Surrogate-model predictions

We ran ML-estimated HSE06 on a Pt_Ge substitution beside a C_Ge substitution in germanium (remark: shallow levels aren't counted) and found that its location of ε(0/-1) above the valence band edge is 0.49 eV.

We ran ML-HSE06 on a complex of O at a site normally held by As and an extra Na atom between lattice sites at nearest-neighbour separation in zinc-blende AlAs (space group F-43m) (remark: shallow levels aren't counted) and found that its +2/0 level, VBM-referenced is 0.78 eV.

We ran ML-estimated HSE06 on a single Pd atom replacing Si next to a vacancy on the Si sublattice in silicon and found that its equilibrium binding energy at mid-gap is 2.93 eV.

When a single Mg atom replacing Ga paired with a vacancy left by a missing Ga atom at nearest-neighbour distance in wurtzite GaN is calculated with surrogate HSE06, the energy lowering upon pairing, Mg_Ga(-1) + v_Ga(-3) → Mg_Ga–v_Ga(-4) is -1.33 eV.